ML estimates for possibly hypothetical materials (not simulated directly)

Cu2Mg3CaN4 in #12 was studied in ML-r²SCAN, where its second-order elastic constant C66 equals 60.1 GPa.